Approximate values from a learned model for possibly hypothetical materials (not simulated directly):

According to ML-GGA-PBEsol, HfMo₃N₄ [P6₃mc] has a shear modulus of 171 GPa.
At the ML-r²SCAN level, Zn₂Ti₃Al₅ [Ibam] shows a shear modulus of 76 GPa.
According to ML-r2SCAN+rVV10, Zr8AlTc3N5 [I4] has a shear modulus of 116 GPa.
At the ML-r²SCAN level, Y₃O [P6₃22] shows a shear modulus of 36 GPa.
At the ML-r2SCAN+rVV10 level, Y3Ni6Ge2 [Im-3m] shows a shear modulus of 69 GPa.
According to ML-r²SCAN, Sc₂SnO [Pnma] has a shear modulus of 38 GPa.
At the ML-r²SCAN level, La₂PdAu₂ [C2/m] shows a shear modulus of 18 GPa.
At the ML-r²SCAN level, Ba2Mg3O5 [P4/nmm] shows a shear modulus of 52 GPa.
According to ML-r²SCAN, Mg5Nb5W2N9 [P4mm] has a shear modulus of 159 GPa.
According to ML-r²SCAN, V₂PdO [Pmmn] has a shear modulus of 75 GPa.
At the ML-r²SCAN level, Ba3Sr3Ag2Zn [Amm2] shows a shear modulus of 8 GPa.
At the ML-r2SCAN+rVV10 level, SrLaCuSe2S [Cmcm] shows a shear modulus of 27 GPa.